A fitted model's guesses (not calculations)

With ML-r2SCAN+D4, we obtain for YGe2SbTeS6 (P-6m2) a bulk modulus of 26.9 GPa.
Calculations on CuY2CsS4 (#63) with ML-r2SCAN+rVV10 yield a bulk modulus of 62 GPa.
With ML-r2SCAN meta-GGA, we obtain for Ta5NiRu6 (Immm) a bulk modulus of 267 GPa.
With ML-r2SCAN meta-GGA, we obtain for Ba2Sr4B3Sb3Se18 (I4/mmm) a bulk modulus of 32.5 GPa.
With ML-r2SCAN+U, we obtain for CuBa2TeO6 (#36) a bulk modulus of 98 GPa.
With ML-r2SCAN+rVV10, we obtain for VFeW6Se8S8 (Pmm2) a bulk modulus of 50.5 GPa.
Calculations on In4Tl3Cs2O12 (#227) with ML-r2SCAN meta-GGA yield a bulk modulus of 116 GPa.
Calculations on Be4Pt (#139) with ML-r2SCAN meta-GGA yield a bulk modulus of 167 GPa.
With ML-r2SCAN meta-GGA, we obtain for Au2PtBa8 (#12) a bulk modulus of 12.5 GPa.
Calculations on MnLuLiO3 (#63) with ML-r2SCAN+U yield a bulk modulus of 100 GPa.
Calculations on Sc4Mg3Si2 (P2/m) with ML-r2SCAN meta-GGA yield a bulk modulus of 61 GPa.
Calculations on Al3NbZr3B (#25) with ML-r2SCAN meta-GGA yield a bulk modulus of 131 GPa.
With ML-r2SCAN meta-GGA, we obtain for InSc16Zr7N24 (#38) a bulk modulus of 215 GPa.
With ML-r2SCAN+rVV10, we obtain for YCl3·6H2O (#13) a bulk modulus of 26.5 GPa.
With ML-r2SCAN meta-GGA, we obtain for PdNi2CoN (#123) a bulk modulus of 217 GPa.
With ML-r2SCAN meta-GGA, we obtain for Ir2Nb2ZrHf2C2 (#8) a bulk modulus of 213 GPa.
Calculations on Ba6InPt16I (P-42m) with ML-r2SCAN meta-GGA yield a bulk modulus of 98 GPa.
Calculations on Ca3TbAg2PdF12 (R3) with ML-r2SCAN meta-GGA yield a bulk modulus of 73 GPa.
Calculations on SiBi2SbTe2 (#13) with ML-r2SCAN+rVV10 yield a bulk modulus of 29.5 GPa.
Calculations on AlSc17Ba7O34 (#173) with ML-r2SCAN meta-GGA yield a bulk modulus of 132 GPa.
With ML-r2SCAN+rVV10, we obtain for CsGeSe2 (#12) a bulk modulus of 15.4 GPa.
Calculations on CrNbN4 (P-1) with ML-r2SCAN meta-GGA yield a bulk modulus of 196 GPa.
Calculations on Pt2TiScSr (#119) with ML-r2SCAN meta-GGA yield a bulk modulus of 97 GPa.
Calculations on MgSGeO6 (P42nm) with ML-r2SCAN+U yield a bulk modulus of 218 GPa.